Estimated by a model fitted to DFT

Task: estimate the estimated r2SCAN+rVV10 result for I4/mcm Mo5Si3(110) on Pm-3m LaMg(110).
Answer: W_sep 2.65 J m⁻²

Task: estimate the estimated r2SCAN+rVV10 result for tetragonal Sn(110)/tetragonal La2O2Te(101) (remark: this method failed a lab check: work of separation).
Answer: W_sep 0.55 J m⁻²

Task: estimate the estimated r2SCAN+rVV10 result for tetragonal PtS(101)/cubic Cu2O(110).
Answer: W_sep 1.41 J m⁻²

Task: estimate the estimated r2SCAN+rVV10 result for tetragonal W2B(211)/cubic NiMnSb(111).
Answer: W_sep 3.87 J m⁻²

Q: What does estimated r2SCAN+rVV10 give for cubic Pt(100)/tetragonal NbPd3(001)?
A: The W_sep is 6.7 J m⁻².

Task: estimate the estimated r2SCAN+rVV10 result for I41/amd Mo2N(001) on P42/mnm RuO2(110).
Answer: W_sep 2.94 J m⁻²

Q: What does estimated r2SCAN+rVV10 give for Y(0001) on ZrN(001) (rock salt structure) (remark: this method has passed no lab check, and failed one on pairs that react)?
A: The W_sep is 2.39 J m⁻².

Task: estimate the estimated r2SCAN+rVV10 result for P-6m2 NbN(10-11) on Cmcm YSi(010).
Answer: W_sep 3.15 J m⁻²

Task: estimate the estimated r2SCAN+rVV10 result for tetragonal Mo2B(001)/cubic BN(100) (remark: this method failed a lab check: work of separation).
Answer: W_sep 4.47 J m⁻²

Q: What does estimated r2SCAN+rVV10 give for orthorhombic SrNbO3(010)/cubic MgCu2(100)?
A: The W_sep is 1.77 J m⁻².

Task: estimate the estimated r2SCAN+rVV10 result for Cu3Au(111) on CaTiO3(001) (orthorhombic perovskite structure) (remark: this method failed a lab check: a work of adhesion's change between two substrates).
Answer: W_sep 0.88 J m⁻²

Q: What does estimated r2SCAN+rVV10 give for cubic YIr2(110)/cubic NbRh3(100)?
A: The W_sep is 4.49 J m⁻².

Task: estimate the estimated r2SCAN+rVV10 result for cubic YH2(111)/trigonal Ta2C(01-11).
Answer: W_sep 2.11 J m⁻²

Q: What does estimated r2SCAN+rVV10 give for tetragonal HfO2(100)/cubic SrCl2(110)?
A: The W_sep is 1.39 J m⁻².

Q: What does estimated r2SCAN+rVV10 give for rhombohedral MoB2(10-14)/tetragonal Mn2Au(110)?
A: The W_sep is 3.06 J m⁻².

Task: estimate the estimated r2SCAN+rVV10 result for I4/mmm Gd2BiO2(001) on P63/mmc ZrNi3(10-11).
Answer: W_sep 3.09 J m⁻²

Task: estimate the estimated r2SCAN+rVV10 result for cubic Li(100)/cubic Si(111) (remark: this method failed a lab check: work of separation).
Answer: W_sep 2.46 J m⁻²

Task: estimate the estimated r2SCAN+rVV10 result for orthorhombic Pd3Te2(110)/cubic Pd3Sn(100).
Answer: W_sep 2.56 J m⁻²

Q: What does estimated r2SCAN+rVV10 give for rhombohedral TlBiTe2(01-12)/orthorhombic RuAl2(001)?
A: The W_sep is 1.37 J m⁻².

Task: estimate the estimated r2SCAN+rVV10 result for Sr(111) on TaN-ended TaN(0001) (ε-TaN structure) (remark: this method has passed no lab check, and failed one on pairs that react).
Answer: W_sep 2.84 J m⁻²

Q: What does estimated r2SCAN+rVV10 give for P42/mnm MoO2(100) on P-3m1 PtS2(0001) (remark: this method failed a lab check: work of separation)?
A: The W_sep is 0.23 J m⁻².

Q: What does estimated r2SCAN+rVV10 give for hexagonal Mo2GaC(10-12)/tetragonal AgYTe2(100) (remark: this method failed a lab check: work of separation)?
A: The W_sep is 1.09 J m⁻².

Task: estimate the estimated r2SCAN+rVV10 result for cubic NbN(100)/tetragonal NdOBr(001) (remark: this method failed a lab check: work of separation).
Answer: W_sep 0.45 J m⁻²

Q: What does estimated r2SCAN+rVV10 give for tetragonal AgAuF4(112)/rhombohedral RbLuS2(0001)?
A: The W_sep is 0.68 J m⁻².